{"compound": "Si(PO4)F", "space_group": "Pnma", "system": "at a temperature of 300 K", "method": "ML-DFT-r2SCAN", "anharmonic linewidth/frequency (heat-capacity-weighted, %)": 1.1}